ML-DFT-HSE06 gives Sb replacing Sn in Ag2BeSnS4 (#82) (remark: further charges may be stable) a (+/0) defect level above the top of the valence band of 1.25 eV.
ML-DFT-r2SCAN predicts that tin in cobalt at 650 K has a grain-boundary segregation free energy ΔG_seg of -0.64 eV.
ML-DFT-r2SCAN gives a (11-20)-oriented Bi3InSe6 surface (#160) an adsorption energy of H2O calculated with the r²SCAN functional of -0.64 eV.
ML-r2SCAN+rVV10 predicts that monoclinic MgWO4 (010) grown on orthorhombic SrCO3 (001) (remark: this method failed a lab check) has an interface separation energy of 0.77 J m⁻².
ML-HSE06 with spin–orbit coupling predicts that the interface of GaAs with In0.125Al0.8125Ga0.0625As, pseudomorphic on GaAs(001) (remark: this method failed a lab check) has a conduction band discontinuity ΔE_c (positive if higher in In0.125Al0.8125Ga0.0625As) of 0.16 eV.
ML-DFT-r2SCAN predicts that W4C3O (Cmmm) has an intrinsic resistivity at 300 K of 22.3 micro-ohm cm.
ML-DFT-r2SCAN predicts that BeMnO2 (#33) (temperature: 300) has a Tr(κ_L)/3 of the isotopically pure material at room temperature (BTE, r2SCAN functional) of 21.2 W/m-K.
ML-r2SCAN+rVV10 predicts that Sb (0001)/Sr2TiO4 (001) (remark: this method failed a lab check) has a work of interfacial separation per unit area of 0.36 J m⁻².
ML-r2SCAN+rVV10 with HSE06 band edges predicts that Cl replacing O in Au2O(SeO3)2 (#32) (remark: further charges may be stable) has a (+/0) defect level above the top of the valence band of 1.97 eV.
ML-DFT-r2SCAN predicts that the (001) surface of Sc2S3O12 (Cmm2) has an E_ads(O) from r2SCAN of 3.05 eV.
ML-DFT-r2SCAN predicts that amorphous lanthanum tungsten aluminum titanium oxide (W/(La+W+Al+Ti) = 0.27, Al/(La+W+Al+Ti) = 0.14, Ti/(La+W+Al+Ti) = 0.12) (remark: a learned potential made the glass) has a static relative permittivity of 17.8.
ML-RPBE gives a (123)-oriented Ti5NbPt6 surface (#71) an E_ad of C using RPBE of 1.53 eV.